A machine-learned model estimated all of the following values to approximate the stated functional; they are not calculations or measurements. Some random noise has been added.

For a vacancy of Ge next to interstitial O in alpha-quartz GeO2 (P3121), we find the ML-predicted hybrid DFT (HSE06) Eb (positive if bound) for neutral pair from neutral constituents to be 4.4 eV.
Result for Br on As's site next to Pt on B's site in cubic BAs (F-43m), ML-predicted hybrid DFT (HSE06) level, binding energy for neutral defects (positive = bound): 1.5 eV.
The ML-predicted hybrid DFT (HSE06) data give the binding energy (positive if they attract) (between neutral defects) for a complex of substitutional Cr on the Ge site and substitutional P on the O site in rutile germania as 1.08 eV.
For the Si_O–C_O center in tetragonal germanium dioxide, the binding energy for neutral defects (positive = bound) expected from ML-predicted hybrid DFT (HSE06) is 2.1 eV.
Next is the complex formed by selenium at a substitutional site and an interstitial sodium atom in cubic diamond (C), where ML-predicted hybrid DFT (HSE06) puts the binding energy (positive if they attract) (between neutral defects) at 1.2 eV.
With the ML-predicted hybrid DFT (HSE06) functional, the pair binding energy (positive = bound) for neutral defects for Cu on Zr's site next to interstitial H in ZrSiO4 (I41/amd) works out to 5.07 eV.
Result for an Ag–Ge defect pair (Ag_{Zn}–Ge_{Zn}) in ZnSe, ML-predicted hybrid DFT (HSE06) level, pair binding energy (neutral defects, positive if bound): about 2.6 eV.
ML-predicted hybrid DFT (HSE06) puts the binding energy E_b (energy cost of separating the pair) for neutral defects for a vacancy–B defect pair (Vac_S–Bᵢ) in zinc-blende ZnS (F4̄3m) at 3.3 eV.
For N-site As complexed with N-site Cl in hexagonal BN, the ML-predicted hybrid DFT (HSE06) binding energy Eb (neutral defects, isolated defects minus complex) is 1.05 eV.
Going by ML-predicted hybrid DFT (HSE06), the E_bind for neutral pair from neutral constituents (positive if bound) for an Au–Co defect pair (Au_Zr–Co_i) in monoclinic zirconium(IV) oxide should be 4.2 eV.
Within the ML-predicted hybrid DFT (HSE06) approximation, the pairing energy for neutral pair from neutral constituents (positive = bound) for P replacing O complexed with an O monovacancy in C-type Y₂O₃ takes the value 4.9 eV.
This section concerns a Ru–Mg defect pair (Ru_i–Mg_Si) in sinoite (Si2N2O), whose binding energy for neutral pair from neutral constituents (positive if bound) in ML-predicted hybrid DFT (HSE06) is 6.04 eV.
Going by ML-predicted hybrid DFT (HSE06), the binding energy of the complex (positive means attraction) for neutral defects for Na_i–Ru_i in rutile tin(IV) oxide (P42/mnm) should be 0.7 eV.
Question: For N on O's site next to interstitial Ta in anatase TiO2 (I41/amd), what is the association energy for neutral pair from neutral constituents (> 0 is attractive) in ML-predicted hybrid DFT (HSE06)? Answer: 3.41 eV.
